Formula; Space group; System; Method; Remark; Result
NaTaO3/BaTiO3 heterojunction, (001) orientation, at the in-plane lattice constant of Ba0.5Sr0.5TiO3; -; -; an ML model of a dielectric-dependent hybrid + SOC; this method failed a lab check; conduction band offset of BaTiO3 with respect to NaTaO3 -0.51 eV
amorphous Ni49Al23W28; -; -; ML-r2SCAN meta-GGA; a learned potential made the glass; dens. 11.18 g/cm³
fcc Ag; -; Sb at infinite dilution; ML-r2SCAN meta-GGA; -; solution energy E_sol (elemental solute reference) 0.23 eV
film of Na(110) on tungsten carbide-structured MoC(10−11); -; -; ML-r²SCAN+rVV10; this method failed a lab check; interfacial cleavage energy 1.22 J m-2
intermetallic CsRbSn2Bi2(11-20) surface; P3m1, No. 156; -; ML-r²SCAN+rVV10; -; surface energy 0.42 J m-2
intermetallic BaMg4Zn11Ag4; P-62m, No. 189; -; ML-r2SCAN meta-GGA; -; E_f -0.11 eV/atom
molybdenum oxide MoO3; R-3c, No. 167; (11-20) facet, from the bulk band edges; ML-HSE06 hybrid DFT; -; valence band maximum below the vacuum level 9.16 eV
CsLuScCl7; Cmmm; -; ML-r2SCAN meta-GGA; -; me* 4.5 m_0
LaZn on GaP(001); -; -; ML-r2SCAN meta-GGA; -; interface energy per unit area -1.64 J m-2
K2CoSiO4(100) surface; Pca21, No. 29; from the bulk band edges; ML-r²SCAN+U; -; valence band maximum below the vacuum level 4.30 eV
amorphous Hf35Mg26Sr22Zr17 oxide; -; -; ML-r²SCAN+rVV10; a learned potential made the glass; dens. 6.22 g/cm³
Si0.75Ge0.15625Sn0.09375/ZnTe0.1875Se0.8125 heterojunction, (001) orientation, at the in-plane lattice constant of In0.4375Ga0.5625P; -; -; ML-HSE06 + SOC; this method failed a lab check; valence band offset of Si0.75Ge0.15625Sn0.09375 with respect to ZnSe0.8125Te0.1875 0.69 eV
Ti6MnGe; P-6m2; Ti and Mn on each other's sites, charge: 0; ML-r2SCAN meta-GGA; -; total energy change on exchanging the positions of two nearby atoms 0.19 eV
Fe; Fm-3m; dilute Si solute; ML-r2SCAN meta-GGA; -; solution energy E_sol (elemental solute reference) -1.00 eV
GaP0.0625As0.9375/GaP0.125As0.875 heterojunction, (001) orientation, at the in-plane lattice constant of GaAs; -; -; ML-HSE06 + SOC; this method failed a lab check; conduction band offset of GaAs0.875P0.125 with respect to GaAs0.9375P0.0625 0.04 eV
Ba3InSn8; P3m1; -; ML-r2SCAN meta-GGA; -; shear modulus 16.7 GPa
SrH(OH); P21/m, No. 11; (012) facet; ML-r2SCAN meta-GGA; -; valence band maximum below the vacuum level 4.88 eV
intermetallic Sc3In(310) surface; Pm-3m, No. 221; -; ML-r2SCAN meta-GGA; -; r2SCAN-calculated adsorption energy E_ads for CO -3.59 eV
HgCd2SeS2(001) surface; Imm2, No. 44; -; ML-r²SCAN+rVV10; -; surface energy 0.45 J m-2
hafnium tungsten carbide HfW3C4; P-3m1, No. 164; (10-12) facet; ML-r2SCAN meta-GGA; -; work function Φ 4.34 eV
CaF2(110) grown on Cu2ZnSiS4(010); -; -; ML-r²SCAN+rVV10; this method failed a lab check; work of separation (WoS) 0.43 J m-2
zinc aluminum fluoride ZnAlF6; Pbcm, No. 57; -; ML-r2SCAN meta-GGA; -; estimated band gap 0.00 eV
film of Au(111) on rock salt-structured SrO(110); -; -; ML-r²SCAN+rVV10 with HSE06 band edges; -; Schottky barrier Φn 2.49 eV
Ag16PbHg8Ge7Se32; P-4; (201) surface; ML-r2SCAN meta-GGA; -; surface energy 0.30 J m-2